Estimated by a model fitted to DFT

## diamond cubic Si, manganese-sodium pair (Mn_Si–Naᵢ)
estimated HSE06 results
remark: shallow levels aren't counted
transition level below conduction band (+1/0): 0.53 eV